Surrogate-model predictions for known or invented materials (not calculations).

ZrAg4Sn5 (C2/m) by ML-r²SCAN => imaginary part of the dielectric function at 633 nm 27.9
Ti4O2P (I4/mcm) by ML-r²SCAN => imaginary part of the dielectric function at 633 nm 19.3